Formula; Space group; System; Theory; Activation energy for migration [eV]
tetragonal Zr5Ga3; I4/mcm; V_Zr migration, path: the easiest; ML-r²SCAN on a learned potential's paths; 0.73
trigonal Sr3Y2Mg3Be3O12; P-3m1; V_Mg migration, ion charge: 3, path: the easiest; ML-r²SCAN on a learned potential's paths; 1.91
ScTaS4; C2/m; S migration by the vacancy mechanism, charge: -2, path: the easiest; ML-r²SCAN on a learned potential's paths; 1.09
Y3Zn3N; Fd-3m; Zn migration by the interstitial mechanism, path: the easiest; ML-r²SCAN on a learned potential's paths; 0.46